Estimates, from a fitted model

For each compound: ML-estimated atomic volume Ω [Å³]; ML-estimated Debye temperature [K]; ML-estimated highest optical phonon frequency [cm⁻¹]; ML-estimated bulk modulus K [GPa]; ML-estimated linear expansion coefficient [10⁻⁶/K]
MgH4C6O2Cl2 | 13.04, 294, 3189, 16, 23.0
RhLaBa3O6 | 16.76, 314, 578, 100, 12.5
SnH6C2MoOF2 | 11.25, 238, 2965, 16, 23.7
SrH2Br2O | 18.76, 220, 2035, 27, 28.0
NaCaLiSi4O11 | 12.55, 554, 1151, 71, 11.4
Rb2AsAgSe4 | 31.5, 148, 286, 17, 28.3
HI6NF4 | 27.0, 116, 1431, 11, 34.8
CaV2Ni2O8 | 11.76, 487, 918, 100, 9.3